Estimates, from a fitted model

# ML-estimated Debye temperature Θ_D [kelvin]; ML-estimated heat of formation [eV/atom]; ML-estimated melting point T_m [K]
BaSb2Ni2 = 207 -0.61 1400
Zr₅Ge₂.₆₅Ru₀.₃₅ = 339 -0.86 2300
Pt2 Si1 Zr1 = 270 -1.07 1900
Al1 Hf1 Pt2 = 231 -1.14 2100
KSrSb (P4/nmm) = 197 -0.90 1300
CdGa4P4Se = 354 -0.56 1500
Sn₀.₇₇Bi₀.₂₃Te = 176 -0.28 900
Ba₀.₅Nd₀.₅ = 129 -0.03 1100